Surrogate-model predictions

compound; system; method; association energy for Te_O(+4) + K_i(+1) → Te_O–K_i(+5) [eV]
monoclinic HfO2; K at an interstitial site as a nearest neighbour of Te substituting for O; estimated HSE06; -0.48